Estimates for ideal, clean interfaces

crystal  method  remark  work of separation [J/m²]
ScNi2 (100)/NbC (100)  ML-predicted r2SCAN+rVV10  -  3
Ti5Te4 (100)/Cr2AlC (0001)  ML-predicted r2SCAN+rVV10  -  1.8
Ag(001) on Zr-ended ZrB2(0001) (aluminium diboride structure)  ML-predicted r2SCAN+rVV10  this method has passed no lab check, and failed one on pairs that react  3.3
RuAl (110) bonded to B-terminated aluminium diboride-type MgB2 (10−14)  ML-predicted r2SCAN+rVV10  this method has passed no lab check, and failed one on pairs that react  2.8
MnAs (10-10)/CaZnF4 (001)  ML-predicted r2SCAN+rVV10  this method failed a lab check: work of separation  0.6
Pnma ThS2(100) on Pa-3 ZnSe2(100)  ML-predicted r2SCAN+rVV10  -  0.5
Pd7Se4 (010)/tetragonal ZrO2 (100)  ML-predicted r2SCAN+rVV10  this method failed a lab check: work of separation  1.3
FeRh (110)/CaCd2P2 (10-11)  ML-predicted r2SCAN+rVV10  this method failed a lab check: work of separation  1.9
Cu3Au (111)/Co2FeAl (111)  ML-predicted r2SCAN+rVV10  -  3.2
P63/mmc Mg(10-10) on R-3 ScCl3(0001)  ML-predicted r2SCAN+rVV10  this method failed a lab check: work of separation  0.2
TiH2 (101)/Cu (100)  ML-predicted r2SCAN+rVV10  -  2.5
Tm (10-10)/ScTaO4 (110)  ML-predicted r2SCAN+rVV10  this method failed a lab check: work of separation  2
Cu2ZnGeTe4 (100)/MgSiAs2 (101)  ML-predicted r2SCAN+rVV10  -  1
α-W (110)/NdScO3 (100)  ML-predicted r2SCAN+rVV10  this method failed a lab check: work of separation  2.3
cubic NbN (100)/Ti5Si4 (001)  ML-predicted r2SCAN+rVV10  -  2.6
Ta3Al2C (100)/SrS (100)  ML-predicted r2SCAN+rVV10  this method failed a lab check: work of separation  1.1